Machine-learning estimates, not calculations

[surrogate r2SCAN+rVV10] cubic gold(111) grown on monoclinic hexaindium heptasulfide (100) (remark: this method failed a lab check: work of separation): separation work = 1.06 J/m²